Surrogate-model predictions for known or invented materials.

[ML-r²SCAN+rVV10 with HSE06 band edges] P63/mcm Hf5Si3(10-10) on Pnnm FeSe2(010) (remark: this method failed a lab check): electron barrier height = 1.18 eV